Machine-learning estimates, not calculations

Calculations on P63/mmc Cd(10-10) on R-3m RbLuO2(10-14) with ML-r2SCAN+rVV10 (remark: this method failed a lab check: work of separation) yield a work of separation of 0.61 J/m².
Calculations on Dy<sub>2</sub>O<sub>2</sub>Te (103) [I4/mmm] on a ZnTe (110) [F-43m] substrate with ML-r2SCAN+rVV10 yield a work of separation of 0.5 J/m².